# Neural-network predictions for real and hypothetical materials

According to ML-r2SCAN, Ra3Mg2Ag6Te6S2 [P2_1] has a phonon free energy F_ph(1000 K) of -544 meV atom⁻¹.

At the ML-r2SCAN level, Pt2ZnGa [P4/mmm] shows a mean interband ε″ (800–2500 nm) of 14.0.